Surrogate-model predictions

[ML-estimated r2SCAN+rVV10] Sc2O2S(0001) [P6_3/mmc] with a Co2FeAl(111) [Fm-3m] overlayer (remark: this method failed a lab check: work of separation): work of separation per unit area = 1.33 J m-2
[ML-estimated r2SCAN+rVV10] Pm-3m MgAu(110) on P-62m Pt2Ge(10-11): work of separation per unit area = 2.54 J m-2
[ML-estimated r2SCAN+rVV10] K2SiF6(111) [Fm-3m] with a TiAl(001) [P4/mmm] overlayer (remark: this method failed a lab check: work of separation): work of separation per unit area = 0.14 J m-2
[ML-estimated r2SCAN+rVV10] Pbam Y4C5(100) on Pnma Ru2Si(100): work of separation per unit area = 2.74 J m-2
[ML-estimated r2SCAN+rVV10] ScAl3(111) [Pm-3m] with a C(0001) [P6_3/mmc] overlayer: work of separation per unit area = 0.35 J m-2
[ML-estimated r2SCAN+rVV10] Fm-3m GdSb(100) on R-3m CaCN2(01-12) (remark: this method failed a lab check: work of separation): work of separation per unit area = 0.77 J m-2
[ML-estimated r2SCAN+rVV10] ThTe(110) [Pm-3m] with a ZrRh3(100) [Pm-3m] overlayer: work of separation per unit area = 3.83 J m-2
[ML-estimated r2SCAN+rVV10] P(010) [Cmce] with a MnSe(100) [Fm-3m] overlayer: work of separation per unit area = 0.44 J m-2
[ML-estimated r2SCAN+rVV10] interface between Al(111) and VSi-terminated V3Si(001) (A15 structure) (remark: this method has passed no lab check, and failed one on pairs that react): interface separation energy = 3.25 J m-2
[ML-estimated r2SCAN+rVV10] NbP(001) [I4_1md] with a Mo(100) [Im-3m] overlayer: work of separation per unit area = 4.33 J m-2
[ML-estimated r2SCAN+rVV10] RbAlF4(100) [P4/mbm] with a BeO(10-10) [P6_3mc] overlayer: work of separation per unit area = 0.68 J m-2
[ML-estimated r2SCAN+rVV10] W5Si3(100) [I4/mcm] with a Pt2Ge(10-10) [P-62m] overlayer: work of separation per unit area = 3.4 J m-2
[ML-estimated r2SCAN+rVV10] interface between Li(110) and NaTaO3(001) (orthorhombic perovskite structure) (remark: this method failed a lab check: a work of adhesion's change between two substrates): interface separation energy = 1.39 J m-2
[ML-estimated r2SCAN+rVV10] interface between CoAl(110) and ZrO2(100) (polar orthorhombic hafnia structure) (remark: this method failed a lab check: a work of adhesion's change between two substrates): interface separation energy = 1.51 J m-2
[ML-estimated r2SCAN+rVV10] RbLuS2(10-14) [R-3m] with a CuAl2(101) [I4/mcm] overlayer (remark: this method failed a lab check: work of separation): work of separation per unit area = 0.69 J m-2
[ML-estimated r2SCAN+rVV10] HfN(100) [Fm-3m] with a Pd2B(010) [Pnnm] overlayer: work of separation per unit area = 2.63 J m-2
[ML-estimated r2SCAN+rVV10] CuInS2(101) [I-42d] with a ScRh3(100) [Pm-3m] overlayer (remark: this method failed a lab check: work of separation): work of separation per unit area = 2.61 J m-2
[ML-estimated r2SCAN+rVV10] Ni3Se2(10-11) [R32] with an Y5Ge3(10-10) [P6_3/mcm] overlayer: work of separation per unit area = 2.37 J m-2
[ML-estimated r2SCAN+rVV10] interface between Nb(110) and Ga2O3(100) (β-gallia structure) (remark: this method failed a lab check: a work of adhesion's change between two substrates): interface separation energy = 1.66 J m-2
[ML-estimated r2SCAN+rVV10] LaTe(100) [Fm-3m] with a PtGe2(010) [Pnnm] overlayer: work of separation per unit area = 1.56 J m-2
[ML-estimated r2SCAN+rVV10] IrF3(10-14) [R-3c] with a Re(0001) [P6_3/mmc] overlayer (remark: this method failed a lab check: work of separation): work of separation per unit area = 3.33 J m-2
[ML-estimated r2SCAN+rVV10] Nb(110) [Im-3m] with a Pt(110) [Fm-3m] overlayer: work of separation per unit area = 5.52 J m-2
[ML-estimated r2SCAN+rVV10] Zn(0001) on RhSi(001) (FeSi structure) (remark: this method has passed no lab check, and failed one on pairs that react): interface separation energy = 1.82 J m-2
[ML-estimated r2SCAN+rVV10] ZrO2(100) [P4_2/nmc] with a Tm2O3(110) [Ia-3] overlayer: work of separation per unit area = 2.91 J m-2